Throughout this document, values are a machine-learned model's estimates of what the named functional would produce, not calculations or measurements. Some random noise has been added.

The ML-estimated r2SCAN interfacial work of separation for the W(110)/rock salt-type TaN(001) stack with Zr at 1/4 monolayer coverage between the layers (remark: not checked against measurements) is 1.9 J/m².
Entry for a monovacancy with one Mg and three S substituted in its first shell in Si (Fd-3m): ML-estimated HSE06 total neutral-cluster binding energy = 10.2 eV.
For the TaPt2/Si(001) heterointerface hosting a substitutional C atom (remark: an idealized interface), the segregation energy (final minus initial energy as the dopant leaves the semiconductor interior for the best interface site) expected from ML-estimated r2SCAN is -0.6 eV.
System: LaGaO3(100) (orthorhombic perovskite structure) covered first with 9.4 Si atoms per square nanometre and then with Cu(111) (remark: this method failed a lab check: a work of adhesion's change between two substrates); functional: ML-estimated r2SCAN+rVV10; separation energy per unit area (after relaxation, impurity kept on the side that minimizes the energy): 1.57 J/m2.
Q: What is the ML-estimated r2SCAN relaxed work of separation for Sn(100) on rock salt-type TaC(001) with 9.2e14 F atoms per square centimetre between them (remark: not checked against measurements)? A: 0.4 J/m².
The complex binding energy (sum of the two neutral formation energies minus that of the neutral pair) for substitutional As on the O site and the Fe_i defect on neighbouring sites in HfO2 (Pca21), according to ML-estimated HSE06, is 3.5 eV.
The value we adopt for the ML-estimated HSE06 interstitial trapping energy (energy before capture minus energy after, neutral charge states throughout) of one Zn atom in an interstitial position attached to a dopant-vacancy complex of composition C4V in Ge (Fd-3m) is about 4.4 eV.
Within ML-estimated r2SCAN, the interfacial work of separation (both surfaces relaxed, impurity retained by the one that binds it more strongly) for the Cu(001)/baddeleyite-type ZrO2(-111) junction incorporating H at a dose of 5.6e14 cm^-2 (remark: not checked against measurements) comes to about 0.54 J/m2.
